Machine-learning estimates, not calculations

The V_Hf-Cr_i complex in polar orthorhombic HfO2 was studied in surrogate HSE06, where its complex binding energy, v_Hf(-1) + Cr_i(+3) → v_Hf–Cr_i(+2) equals 4.32 eV.
Be in place of one Si atom next to Bi at a C site in 4H-SiC was studied in ML-HSE06, where its binding energy associated with Be_Si(-1) + Bi_C(+1) → Be_Si–Bi_C(0) equals 2.87 eV.